Estimates, from a fitted model

# ML-estimated enthalpy of formation [eV/atom]; ML-estimated highest zone-centre phonon frequency [cm⁻¹]
LiNi4 is -0.05, 367
La0.32Ho2.68NbO7 is -3.65, 856
Pb₂ZrF₈ is -3.08, 554
SbBr₅ is -0.47, 270
Li2Yb6PbO12 is -3.15, 686
LiRb3Mo2O8 is -2.23, 936
Nd₂FeClO₄ is -2.97, 630
B₃Zr₂ is -1.00, 741
GdRu is -0.30, 193
Na₈GeTe₆ is -0.88, 232
NaBaF₃ is -3.71, 339
N3Br is 0.68, 1847
Ta₂P is -0.76, 416
Fe0.85Cr0.15Si is -0.35, 465
Na2TiN2O8 is -1.43, 1367
Hf2Cl20C3 is -1.00, 1187
Cd₃Ir [Im3̄] is -0.04, 178
Hf₀.₁Zr₀.₉N₀.₅₆ is -1.50, 538
LiNdO₂ is -3.11, 552
AuSb [P2₁/c] is -0.04, 148
Ca3As2 is -1.28, 243
Hf₂PtO₆ is -2.75, 775
ErSbF8 is -3.08, 730
RuPt₃O₈ is -0.71, 739